formula & space group & case & theory & remark & result \\
\hline
B$_2$Se$_{13}$V$_4$ & P2$_1$/c, monoclinic & B–V antisite pair, charge: 0 & ML-r2SCAN+U & - & formation energy of a close antisite pair 2.00 eV \\
GaAsSb (Sb content 62.5%)/InAlP (In content 37.5%) heterojunction on GaAs(001) & - & - & ML-HSE06 with spin–orbit coupling & this method failed a lab check & conduction-band offset (In$_{0.375}$Al$_{0.625}$P minus GaAs$_{0.375}$Sb$_{0.625}$) -0.16 eV \\
Al$_6$Fe$_4$GeZn & P1, triclinic & - & ML-r²SCAN & - & ε$_{elec}$ from r2SCAN 25.4 \\
ScNi$_5$/Ga$_2$AsSb(110) & - & - & ML-r2SCAN with HSE06 band edges & this method failed a lab check & φ$_{Bn}$ 0.05 eV \\